Estimates, from a fitted model

For each compound: ML-estimated elastic constant C33 [gigapascals]; ML-estimated formation enthalpy [eV/at.]
Ca₀.₀₂₈Mn₀.₀₀₇Zr₀.₀₃₅Al₀.₉₃N: 330, -1.62
Sr₀.₀₀₅₆Hf₀.₀₅₆Mg₀.₀₅₀₄Al₀.₈₈₈N: 330, -1.62
Au₁.₈Ni₀.₂: 190, 0.03
CoC6: 310, 0.30
EuNbS₄: 90, -1.46
CuBrF: 27, -1.09
Be₂SnO₄: 370, -2.58
MgCCe: 120, -0.35